Wherever a method is named below, the value is a machine-learned estimate of what it would give, not a calculation or measurement. Some random noise has been added.

The estimated HSE06 hybrid DFT value of the binding energy of the complex (neutral pair from neutral constituents, positive if bound) for the complex formed by Li at an interstitial site and W at an interstitial site (Li_i–W_i) in monoclinic Ga2O3 is about -0.24 eV.
The estimated r2SCAN meta-GGA relaxed separation energy per unit area for an overlayer of Au(111) on PdSi(111) with chromium at a dose of 1.4e15 cm^-2 at the buried interface (remark: not checked against measurements) is 2.8 J m-2.
For a system consisting of In(101) in contact with Al-terminated Ta$_{2}$AlC(0001) across an interface containing boron at a coverage of 1.30 ML (remark: this method has passed no lab check, and failed one on pairs that react), the estimated r2SCAN+rVV10 relaxed interfacial work of separation is 1.2 J m-2.
With the estimated HSE06 hybrid DFT functional, the binding energy for neutral pair from neutral constituents (positive means attraction) for the Ca-Mo pair (Ca(Sr)–Mo(i)) in tetragonal O3SrTi (I4/mcm) works out to 1.9 eV.
Modelling the Cu(111)/CaO(001) stack with oxygen at 5.0 atoms per nm² between the layers (remark: not checked against measurements) with estimated r2SCAN meta-GGA, one finds that the impurity-modified work of separation is 0.88 J m-2.
At the estimated r2SCAN meta-GGA level, the best-site segregation energy for a single sodium interstitial at the interface of TaGe$_{2}$ (CrSi2 type) on Ge(111) (remark: an idealized interface) is -0.68 eV.
For reference, the estimated r2SCAN meta-GGA separation energy per unit area (after relaxation, impurity kept on the side that minimizes the energy) for an interface holding fluorine at a dose of 4.4e14 cm^-2 between Pd(001) and PbF$_{2}$(111) (remark: not checked against measurements) is 0.52 J m-2.
The interfacial segregation energy (energy at the preferred interface site, taking the semiconductor interior as zero) for one germanium atom in place of a host Si atom at the junction of a-TaYO$_{4}$ and Si(001) (remark: an idealized interface; a learned potential made the glass), according to estimated r2SCAN meta-GGA, is 0.00 eV.
Applied to the carbon-on-Si substitution at the buried interface of Ta$_{5}$Si$_{3}$-covered Si(111) (remark: an idealized interface), estimated r2SCAN meta-GGA gives the interfacial segregation energy (energy at the preferred interface site, taking the semiconductor interior as zero) as -0.1 eV.
Our estimated r2SCAN meta-GGA estimate of the segregation energy (minimum dopant energy over interface sites minus its energy within the semiconductor) for the ZrGe$_{2}$/SiGe(001) interface with a single selenium atom replacing Si (remark: an idealized interface) is -1.4 eV.
The predicted segregation energy (best interface site versus semiconductor bulk, negative values favour pile-up) for the aluminum-on-Ge substitution where Mo meets Ge(110) (remark: an idealized interface), using estimated r2SCAN meta-GGA, is -0.8 eV.
